Estimated by a model fitted to DFT

* MgO (Fm-3m, No. 225), diffusion of interstitial Fe, rock-salt, +1 charge state: ML-estimated r2SCAN migration barrier 0.27 eV
* tungstenite (WS2) (P6_3/mmc, No. 194), P-Li pair (P_W–Li_W): ML-predicted HSE06 (remark: shallow levels aren't counted) charge-state transition level (0/1-) referenced to the VBM 0.3 eV